Estimates for ideal, clean interfaces

HfRu (111) on a BaTe₃ (101) substrate | ML-predicted r²SCAN+rVV10 (remark: this method failed a lab check: work of separation) | work of separation: 2.6 J/m2
Pd₄S (110) on a HoS (100) substrate | ML-predicted r²SCAN+rVV10 | work of separation: 2.5 J/m2